| Compound | Space group | Case | Theory | Remark | Result |
|---|---|---|---|---|---|
| SnInZnBaSe₅ | P3₁ | - | ML-HSEsol | without LO-TO splitting | highest-frequency Γ mode without LO–TO splitting 250 cm⁻¹ |
| ZrB₄ | P4/mbm | - | ML-DFT-r2SCAN | - | resistivity ρ at 300 K 21.4 μΩ cm |
| a-B₂₉Si₉.₂O₆₁.₈ | - | - | ML-DFT-r2SCAN | a learned potential made the glass | static dielectric constant ε0 3.64 |
| tetragonal Nb₃Si₂ (110) on top of tetragonal Cu₂CdSiTe₄ (001) | - | - | ML-r2SCAN+rVV10 with HSE06 band edges | this method failed a lab check | electron barrier height 0.74 eV |
| NbInBO₃N | P3 | (0001) facet | ML-DFT-r2SCAN | - | VBM depth below vacuum 4.94 eV |
| Cu with Hf in solid solution (650 K) | - | - | ML-DFT-r2SCAN | - | grain-boundary segregation free energy ΔG_seg -0.84 eV |
| ZnAl₇Os₄ | P4mm | - | ML-DFT-r2SCAN | - | predicted energy gap 0.00 eV |
| amorphous Al₂O₃ with a crystalline Ag₃AlN₄ metal gate | - | - | ML-DFT-r2SCAN | a learned potential made the glass; this method failed a lab check | metal gate effective work function 4.16 eV |